According to ML-r2SCAN with HSE06 band edges, interstitial S in Na3AsS4 (Pmn21) (in the growth that favours it most) (remark: further charges may be stable) has a formation energy with Fermi level in mid gap of 1.0 eV.
According to ML-r2SCAN+rVV10 with HSE06 band edges, an antimony substitutional on selenium (Sb_Se) in CdZn4Be3Se8 (P1) (in the growth that favours it most) (remark: further charges may be stable) has a formation energy with Fermi level in mid gap of 1.2 eV.
At the ML-r2SCAN+rVV10 with HSE06 band edges level, a gold substitutional on magnesium (Au_Mg) in MgCdTe2 (P-4m2) (in the growth that favours it most) (remark: further charges may be stable) shows a formation energy with Fermi level in mid gap of 0.7 eV.
At the ML-r2SCAN+rVV10 with HSE06 band edges level, Si on Tl's site in Tl2SiTe3 (P-1) (in the growth that favours it most) (remark: further charges may be stable) shows a formation energy with Fermi level in mid gap of 1.2 eV.